Calculated results with some random noise added

With approximate HSE06, we obtain for a complex of a Ge-for-Si substitution and a F-for-C substitution in 4H-carborundum an association energy for F_C′ + Ge_Si^× ⇌ (F_C-Ge_Si)′ (energy cost of separating the pair) of 0.6 eV.

Calculations on a complex of a N-for-O substitution and a Ca-for-Y substitution in cubic yttrium sesquioxide [Ia-3] with approximate HSE06 yield an association energy for Ca_Y′ + N_O^•• ⇌ (Ca_Y-N_O)^• (energy cost of separating the pair) of 0.91 eV.